Estimates, from a fitted model

For each compound: ML-estimated electrical resistivity [microhm-centimetres]; ML-estimated formation enthalpy [eV per atom]
PW₃ = 97, -0.21
EuBi = 122, -1.06
Ni₂₀Zn₂Zr₂Te₂P₇ = 142, -0.57
Ba₂RbSe₂ = 83, -1.86
YIn₂.₇₆Sn₀.₂₄ = 30.0, -0.51
Zr₀.₉₄Mg₀.₀₆H₁.₉₆ = 42.1, -0.56
Zn₉Mg₂ErEu₁₅ = 112, -0.26
LiHf3N = 45.1, -0.83
RhPtGe [Ima2] = 144, -0.48
Re₂Zn₂O₇ = 284, -1.66
Ru₃In₅Hf₂ = 101, -0.39
Co₁.₂Fe₀.₀₅Ge = 119, -0.21
CoYbS = 122, -1.29
Nd0.92V0.08Pt5 = 33.3, -0.55
Mn0.96Al0.04 = 153, -0.07
LaNi8.42Si4.58 = 102, -0.59
NiTaAs₈ = 101, -0.23
Zn₄Gd₃Si₄ = 72, -0.59
Pb₂Ir₃S₂ = 148, -0.25
CoYPO = 138, -2.12
Sn₄K = 48.6, -0.20
Zr₇Ho₃B₈ [P6/mmm] = 36.0, -0.73
Na5Sr3N = 19.5, -0.23
Fe₄PrSn₁₂ = 112, -0.15
HoNi2P2C = 85, -0.77
Sr₀.₄La₀.₆ = 95, -0.05
Zn₂SrBaSi₂ = 109, -0.44
LiSrGe₃ [I4mm] = 60, -0.43
Pd₃Ba₇ = 108, -0.40
PdSnV = 185, -0.32
Ni₂Ga₂CrGeB₄ = 71, -0.27
Ru₂EuAs₂ = 97, -0.75